# Properties predicted by machine learning for real and hypothetical materials

Calculations on C16H18ClN3O [P-1] with ML-r2SCAN + spin-orbit coupling yield a valence spin splitting of 0.00 meV. Calculations on BiTlF₄ [Pmmn, orthorhombic] with ML-r2SCAN + spin-orbit coupling yield a valence spin splitting of 0.00 meV. Calculations on Ga₃NaRb₃K₂Si₆ [Cm, monoclinic] with ML-r2SCAN + spin-orbit coupling yield a valence spin splitting of 0.10 meV. Calculations on Ge₂₀H₂₄Mo₂N₂O₈ [P-1, triclinic] with ML-r2SCAN + spin-orbit coupling yield a valence spin splitting of 0.00 meV. With ML-r2SCAN + spin-orbit coupling, we obtain for N₂H₈CrO₄ [C2/m, monoclinic] a valence spin splitting of 0.00 meV. With ML-r2SCAN + spin-orbit coupling, we obtain for Pd₂Ba₄GeO₁₀ [P2₁/c, monoclinic] a valence spin splitting of 0.00 meV. With ML-r2SCAN + spin-orbit coupling, we obtain for Na8HfSi6O18 [R-3m] a valence spin splitting of 0.00 meV. Calculations on ScFrLi₂Cl₆ [R-3, rhombohedral] with ML-r2SCAN + spin-orbit coupling yield a valence spin splitting of 0.00 meV. Calculations on C₁₁H₂₀Nd₂O₂ [Pc, monoclinic] with ML-r2SCAN + spin-orbit coupling yield a valence spin splitting of 0.21 meV. Calculations on Ta₂TiSrO₈ [C2/m, monoclinic] with ML-r2SCAN + spin-orbit coupling yield a valence spin splitting of 0.00 meV. Calculations on C24H16Au2N8Pt [P-1] with ML-r2SCAN + spin-orbit coupling yield a valence spin splitting of 0.00 meV. Calculations on TlH2I3O9 [P1] with ML-r2SCAN + spin-orbit coupling yield a valence spin splitting of 14.85 meV.